## V-ended A15-type V3Si (111)/Ni (111) interface
ML-r2SCAN+rVV10 results
remark: this method failed a lab check
ideal work of separation: 4.5 J/m²